Estimates, from a fitted model

compound | ML-estimated thermal conductivity [W/(m K)]
LaSSbTe2: 0.80
Cr6ZnP4: 3.8
InNiCl2S: 1.7
Ba0.08Ca0.928Mg0.984Mn0.003Fe0.005C2O6: 4.8
Te0.58Ti0.42CoSb (No. 216): 3.9
Se4Yb2Zn (No. 227): 1.7
Mg3Al2Ge3O12: 4.3
Rb3Bi2I6Cl3: 0.24